crystal; symmetry; theory; resistivity times mean free path along best axis [×10⁻¹⁶ Ω m²]
YTe5Pt9; R-3m; ML-DFT-r2SCAN; 18.6
Mg3Pm6N; Cmmm; ML-DFT-r2SCAN; 21.7
In4Bi3Se; Cmmm; ML-r2SCAN+rVV10; 16.8
SrCrSi; P4/nmm; ML-DFT-r2SCAN; 35.5